Approximate values from a learned model for possibly hypothetical materials (not simulated directly):

[ML-r²SCAN+rVV10] BiTaO4 (space group Pmma): G-modulus = 61 GPa
[ML-r²SCAN with HSE06 band edges] LiAl7O2N6 (space group Pmc21), interstitial Al, in the growth that favours it most (remark: further charges may be stable): midgap formation energy = 3.86 eV
[ML-r2SCAN] Ti₂Fe₃Ga intermetallic (space group I-4m2), (1110) facet: surface energy per unit area = 2.26 J m-2
[ML-r²SCAN+rVV10] Rh(001) on LaAlO3(10−14) (rhombohedral perovskite structure) (remark: this method failed a lab check): work of separation = 1.72 J m-2
[ML-r2SCAN] ordered Na₀.₅Li₀.₅Ti₂InO₆ (space group P1): estimated band-gap energy = 3.27 eV
[ML-r²SCAN+rVV10] francium potassium yttrium chloride Fr₂KYCl₆ (space group Fm-3m): conduction-band effective mass = 1.03 m0
[ML-r²SCAN+rVV10 with HSE06 band edges] P6₃mc InN (11-20)/P-3m1 BaMg₂Sb₂ (0001) heterostructure, lattice match 2: band offset VBM(InN) − VBM(BaMg₂Sb₂) = -0.97 eV
[ML-r²SCAN+rVV10] Au(001) on BaWO4(001) (scheelite structure) (remark: this method failed a lab check): work of separation = 0.50 J m-2